crystal; symmetry; method; vacuum work function [eV]
Rh4Zn5P (1 2 0) surface; Pna21, #33; ML-PBEsol; 4.65
YAl3Si2 (10-11) surface; P6/mmm, #191; ML-r²SCAN; 4.10
MoIr (1 1 0) surface; P2/m, #10; ML-r²SCAN; 4.60
ScHfSn (0 0 1) surface; P4/nmm, #129; ML-r²SCAN; 3.35
LaFe4Ge6 (0 0 1) surface; I-42m, #121; ML-r²SCAN; 4.19
TiTaSn (1 0 3) surface; I4/mmm, #139; ML-r²SCAN; 4.24
FeTa2Se6 (3 1 -1) surface; C2/m, #12; ML-r2SCAN+rVV10; 5.23
SrPdAuAl2 (1 0 1) surface; P4/nmm, #129; ML-r²SCAN; 2.82